Estimated by a model fitted to DFT

At the surrogate r2SCAN+rVV10 level, cubic Co2MnGa (100) on a tetragonal PrOCl (001) substrate (remark: this method failed a lab check: work of separation) shows a work of separation W_sep of 0.93 J/m2.
At the surrogate r2SCAN+rVV10 level, tetragonal LaCuOSe (100) on a fluorite ThO2 (110) substrate shows a work of separation W_sep of 1.15 J/m2.
According to surrogate r2SCAN+rVV10, trigonal Ag2F (10-10) on a cubic LaZn (110) substrate has a work of separation W_sep of 3.09 J/m2.
According to surrogate r2SCAN+rVV10, cubic MgPd (100) on a cubic MgS (100) substrate (remark: this method failed a lab check: work of separation) has a work of separation W_sep of 1.28 J/m2.
According to surrogate r2SCAN+rVV10, L12 NbIr3 (111) on a tetragonal MgF2 (101) substrate (remark: this method failed a lab check: work of separation) has a work of separation W_sep of 1.17 J/m2.
At the surrogate r2SCAN+rVV10 level, I4/mmm TiH2(101) on Cmcm TaB(010) shows a work of separation W_sep of 3.71 J/m2.
According to surrogate r2SCAN+rVV10, Fd-3m Ge(100) on Pbam Ca2SnO4(010) has a work of separation W_sep of 1.34 J/m2.
According to surrogate r2SCAN+rVV10, monoclinic MgWO4 (010) on a cubic FeS2 (100) substrate has a work of separation W_sep of 0.34 J/m2.